Estimates for ideal, clean interfaces

P21/m ZrTe3(001) on P42/ncm AuI(001); ML-predicted r2SCAN+rVV10 (remark: this method failed a lab check: work of separation); work of separation: 0.22 J/m²